Surrogate-model predictions

{"compound": "β-silicon nitride", "space_group": "P63/m", "system": "migration of the C_N–V_N pair, doubly positive", "method": "ML-predicted r2SCAN", "migration barrier [eV]": 3.93}
{"compound": "monoclinic hafnium dioxide", "system": "Co interstitial defect adjacent to substitutional Ta on the Hf site", "method": "ML-predicted HSE06", "binding energy Eb for Ta_Hf• + Co_i•• -> (Ta_Hf-Co_i)••• (energy released on pairing) [eV]": -0.46}